an ML model of the study of a defect (r2SCAN, against HSE06's band edges) predicts that Y on Zn's site in Sr2ZnZrS5 [Cmc21] (remark: further charges may be stable) has a defect's formation energy in mid-gap, under the growth that favours it of 0.19 eV.

ML-r2SCAN+rVV10 with HSE06 band edges gives a P monovacancy in AgScP2S6 [P-1, no. 2] (at the defect's most favorable μ limit) (remark: further charges may be stable) a formation energy with Fermi level in mid gap of 2.02 eV.

an ML model of the study of a defect (r2SCAN, against HSE06's band edges, with one trapped carrier's self-interaction removed) gives an interstitial H atom in Bi7Ta3O18 [P1, no. 1] (remark: further charges may be stable) a defect's formation energy in mid-gap, under the growth that favours it of 0.26 eV.

ML-r2SCAN with HSE06 band edges predicts that Hf on the La site in Ba3La4O9 [R-3m, no. 166] (at the defect's most favorable μ limit) (remark: further charges may be stable) has a formation energy with Fermi level in mid gap of -0.72 eV.

ML-r2SCAN+rVV10 with HSE06 band edges predicts that Se on the S site in GaS [P-6m2, no. 187] (at the defect's most favorable μ limit) (remark: further charges may be stable) has a formation energy with Fermi level in mid gap of 0.02 eV.

ML-r2SCAN with HSE06 band edges gives Al on Ge's site in Hf3GeO8 [I-42m] (in the growth that favours it most) (remark: further charges may be stable) a formation energy with Fermi level in mid gap of -0.47 eV.

an ML model of the study of a defect (r2SCAN+rVV10, against HSE06's band edges) predicts that interstitial N in Zr8O8TeSe3S4 [P4mm] (remark: further charges may be stable) has a defect's formation energy in mid-gap, under the growth that favours it of 3.42 eV.

ML-r2SCAN with HSE06 band edges predicts that C on the As site in ordered ZnSn0.5Si0.5As2 [I-4, no. 82] (at the defect's most favorable μ limit) (remark: further charges may be stable) has a formation energy with Fermi level in mid gap of 2.21 eV.

ML-r2SCAN with HSE06 band edges gives vanadium on the Ca site in gittinsite (CaZrSi2O7) (at the defect's most favorable μ limit) (remark: further charges may be stable) a formation energy with Fermi level in mid gap of 0.69 eV.

ML-r2SCAN+rVV10 with HSE06 band edges predicts that a native Se interstitial in ZnB2Se4 [I-4, no. 82] (at the defect's most favorable μ limit) (remark: further charges may be stable) has a formation energy with Fermi level in mid gap of 3.37 eV.

ML-r2SCAN+rVV10 with HSE06 band edges gives Ba vacancy in Ba3Al3Sb5 [R-3c] (in the growth that favours it most) (remark: further charges may be stable) a formation energy with Fermi level in mid gap of 0.64 eV.

an ML model of the study of a defect (r2SCAN, against HSE06's band edges) predicts that an interstitial H atom in pyrochlore In2Si2O7 (remark: further charges may be stable) has a defect's formation energy in mid-gap, under the growth that favours it of 0.65 eV.

ML-r2SCAN with HSE06 band edges predicts that an interstitial H atom in BaCO3 [Pnma, no. 62] (at the defect's most favorable μ limit) (remark: further charges may be stable) has a formation energy with Fermi level in mid gap of 1.73 eV.

ML-r2SCAN with HSE06 band edges predicts that Er on the Ca site in Ca4Sb6O19 [I23, no. 197] (at the defect's most favorable μ limit) (remark: further charges may be stable) has a formation energy with Fermi level in mid gap of -0.27 eV.

an ML model of the study of a defect (r2SCAN, against HSE06's band edges) gives an interstitial H atom in AgCu2PS4 [Pmn2_1, no. 31] (remark: further charges may be stable) a defect's formation energy in mid-gap, under the growth that favours it of 1.88 eV.

an ML model of the study of a defect (r2SCAN+rVV10, against HSE06's band edges) gives an As-on-Se antisite defect in As2Se15 [C2/c, no. 15] (remark: further charges may be stable) a defect's formation energy in mid-gap, under the growth that favours it of 0.84 eV.

ML-r2SCAN with HSE06 band edges gives Mn on Si's site in Ag2MnSiS4 [Pmn21] (in the growth that favours it most) (remark: further charges may be stable) a formation energy with Fermi level in mid gap of 0.65 eV.

ML-r2SCAN+rVV10 with HSE06 band edges gives N on the Se site in HgZn2Se3 [Cc, no. 9] (at the defect's most favorable μ limit) (remark: further charges may be stable) a formation energy with Fermi level in mid gap of 3.15 eV.

ML-r2SCAN+rVV10 with HSE06 band edges predicts that a native Sc interstitial in ScInS3 [C2/m, no. 12] (at the defect's most favorable μ limit) (remark: further charges may be stable) has a formation energy with Fermi level in mid gap of 0.08 eV.

ML-r2SCAN with HSE06 band edges gives Pm on Zn's site in ZnGeO3 [R3c] (in the growth that favours it most) (remark: further charges may be stable) a formation energy with Fermi level in mid gap of 0.46 eV.

ML-r2SCAN with HSE06 band edges predicts that S on the N site in CaNH [Pnma, no. 62] (at the defect's most favorable μ limit) (remark: further charges may be stable) has a formation energy with Fermi level in mid gap of 1.99 eV.

an ML model of the study of a defect (r2SCAN+rVV10, against HSE06's band edges) predicts that H on the S site in Rb12Zn17SnS24 [C2, no. 5] (remark: further charges may be stable) has a defect's formation energy in mid-gap, under the growth that favours it of 1.52 eV.

an ML model of the study of a defect (r2SCAN+rVV10, against HSE06's band edges) gives interstitial H in WSe2 [R3m] (remark: further charges may be stable) a defect's formation energy in mid-gap, under the growth that favours it of 1.76 eV.

an ML model of the study of a defect (r2SCAN, against HSE06's band edges) gives Ga on the Bi site in Bi2O2Te [I4/mmm, no. 139] (remark: further charges may be stable) a defect's formation energy in mid-gap, under the growth that favours it of 1.75 eV.

ML-r2SCAN with HSE06 band edges gives N on the O site in Al2SiO5 [C2, no. 5] (at the defect's most favorable μ limit) (remark: further charges may be stable) a formation energy with Fermi level in mid gap of 2.09 eV.

ML-r2SCAN with HSE06 band edges predicts that Ga on Mg's site in Mg3Ga2Se6 [C2] (in the growth that favours it most) (remark: further charges may be stable) has a formation energy with Fermi level in mid gap of -0.12 eV.

an ML model of the study of a defect (r2SCAN, against HSE06's band edges) gives interstitial Be in InAlO3 [R3c] (remark: further charges may be stable) a defect's formation energy in mid-gap, under the growth that favours it of 0.32 eV.

ML-r2SCAN with HSE06 band edges gives Fe on the Mg site in Mg7InSnIr7O32 [P2/c, no. 13] (at the defect's most favorable μ limit) (remark: further charges may be stable) a formation energy with Fermi level in mid gap of -0.10 eV.

an ML model of the study of a defect (r2SCAN, against HSE06's band edges, with one trapped carrier's self-interaction removed) gives Tl on the Zn site in ZnO [P6_3mc, no. 186] (remark: further charges may be stable) a defect's formation energy in mid-gap, under the growth that favours it of 0.40 eV.

ML-r2SCAN with HSE06 band edges predicts that a La monovacancy in La4V2O11 [P-1, no. 2] (at the defect's most favorable μ limit) (remark: further charges may be stable) has a formation energy with Fermi level in mid gap of 3.04 eV.

an ML model of the study of a defect (r2SCAN+rVV10, against HSE06's band edges) gives interstitial Li in MgZnTe2 [R3m] (remark: further charges may be stable) a defect's formation energy in mid-gap, under the growth that favours it of 0.34 eV.

ML-r2SCAN+rVV10 with HSE06 band edges gives a Te-on-S antisite defect in ordered ZnTe0.2S0.8 [I-4m2, no. 119] (at the defect's most favorable μ limit) (remark: further charges may be stable) a formation energy with Fermi level in mid gap of 0.10 eV.